Estimates for ideal, clean interfaces

[surrogate r2SCAN+rVV10] C-ended W2C(110) (ζ-Fe2N structure)–Ga(010) interface (remark: this method has passed no lab check, and failed one on pairs that react): W_sep = 2.24 J m⁻²
[surrogate r2SCAN+rVV10] YSi2(11-20) [P6/mmm] on ZrRh3(110) [Pm-3m]: W_sep = 4.21 J m⁻²
[surrogate r2SCAN+rVV10] BaF2(111) [Fm-3m] on SnS2(0001) [P-3m1]: W_sep = 0.24 J m⁻²
[surrogate r2SCAN+rVV10] TiSi(001) [Pnma] on HgI2(001) [P42/nmc] (remark: this method failed a lab check: work of separation): W_sep = 0.78 J m⁻²
[surrogate r2SCAN+rVV10] Au(100) [Fm-3m] on Ni2In3(01-11) [P-3m1]: W_sep = 2.23 J m⁻²
[surrogate r2SCAN+rVV10] Hf3Ge2(110) [P4/mbm] on HfSi(001) [Pnma]: W_sep = 3.2 J m⁻²
[surrogate r2SCAN+rVV10] R-3m Sb(0001) on F-43m InP(111)B (remark: this method failed a lab check: work of separation): W_sep = 0.43 J m⁻²
[surrogate r2SCAN+rVV10] LuTaO4(010) [P2/c] on BaNiF6(10-10) [R-3m]: W_sep = 0.69 J m⁻²